A fitted model's guesses (not simulated directly):

[ML-HSE] Na2Cu2Si4O11·2H2O in P-1: high-frequency dielectric constant = 2.55
[ML-HSEsol] MgP₄ in P4₁2₁2, no. 92: static relative permittivity = 11.6
[ML-r²SCAN] NaBa₂Al₂(PO₄)₂(OH)Cl₄·2H₂O in P2₁/m, no. 11, at 300 K: κL (isotopically pure) = 1.21 W/m·K
[ML-r²SCAN] Rh3Au2In8 in Cmmm: estimated Eg = 0.00 eV
[ML-r²SCAN] Li2Cu7Ag4Ru3 in P321: ωp = 4.28 eV
[an ML model of the study of a defect (r2SCAN+rVV10, against HSE06's band edges)] ordered Sb₂Se₂.₂₅S₀.₇₅ in P1̄, no. 2, interstitial H (remark: further charges may be stable): defect formation energy for a midgap Fermi level, minimized over the allowed atomic chemical potentials = 0.92 eV
[ML-HSE06 with spin–orbit coupling] Hg₀.₅Cd₀.₅S₀.₈₁₂₅Te₀.₁₈₇₅/GaP heterojunction on In₀.₇₅Al₀.₂₅As(001) (remark: this method failed a lab check): hole barrier from Hg₀.₅Cd₀.₅S₀.₈₁₂₅Te₀.₁₈₇₅ into GaP = -0.50 eV
[ML-HSE06 with spin–orbit coupling] Si₁₋ₓGeₓ (x = 0.03125)/AlAs₁₋ₓPₓ (x = 0.25) heterojunction on GaAs(110) (remark: this method failed a lab check): electron barrier from Si₀.₉₆₈₇₅Ge₀.₀₃₁₂₅ into AlAs₀.₇₅P₀.₂₅ = 0.36 eV
[ML-r²SCAN] Ba₅In₂As(112) surface in I4/mcm, no. 140: DFT-r2SCAN adsorption energy of atomic hydrogen = -0.72 eV
[ML-r²SCAN] Ca3SnO4I2 in Pnma (remark: without LO-TO splitting): top zone-centre optical mode = 679 cm^-1
[ML-r2SCAN+U] W₂Ge₄O₁₅ in P2₁, no. 4: formation energy from the elements = -1.84 eV/atom
[ML-r2SCAN+rVV10] Zn₃Cd₄Se₂S₅(101̄) surface in P2₁/m, no. 11: surface energy σ = 0.51 J/m^2
[ML-r²SCAN] BiCa₂O₄ in Fd3̄m, no. 227 (remark: without LO-TO splitting): top zone-centre optical mode = 565 cm^-1
[ML-HSE] CaMnBeP2 in P3m1, (0001) surface, from the bulk band edges: ionization energy = 4.72 eV
[ML-r²SCAN] Lu₈Zn₃CdO₁₆ in C2/m, no. 12: valence-band hole effective mass = 2.26 m_e
[ML-r2SCAN+rVV10] LuMg (111) [Pm3̄m]/Ba₃Nb₂O₈ (0001) [R3̄m] interface, fit 2 (remark: this method failed a lab check): interface separation energy = 1.34 J/m^2
[ML-HSE] Bi₇Nb₃O₁₈ in P1, no. 1, Cr at the Nb position (remark: further charges may be stable): (0/+) CTL above the VBM = 0.58 eV
[ML-r2SCAN with hybrid band edges] a-Si₀.₆Ga₀.₄O₁.₈/MoS₂ monolayer (remark: a learned potential made the glass; this method failed a lab check): electron tunneling barrier = 1.57 eV
[ML-r²SCAN] Ta₃TiNb₅B₁₁ in P6/mmm, no. 191: intrinsic resistivity at 300 K = 11.4 micro-ohm cm
[ML-r²SCAN] CeTaCoB6 in Imm2: bulk modulus B = 240 GPa
[ML-r2SCAN+rVV10] Ge₂Sb₂Se₅(0001) surface in P3̄m1, no. 164, from the bulk band edges: ionization energy = 4.91 eV
[ML-r²SCAN] crystalline Sc₃V on a-HfO₂ (remark: a learned potential made the glass): unrelaxed W_sep = 4.43 J/m^2
[ML-r²SCAN] BaFeSnGe2 in I4mm: shear modulus = 33.0 GPa
[ML-r²SCAN] CaNaF₃ in Pnma, no. 62: shear modulus = 27.8 GPa